These calculated values have been blurred a little, so none is exact

hafnium(IV) oxide in Pca2₁, orthorhombic, C_O–Ti_Hf center by approximate HSE06 hybrid DFT => pair binding energy for (C_O-Ti_Hf)′′′′ formed from C_O′′ + Ti_Hf′′ (energy cost of separating the pair) -1.02 eV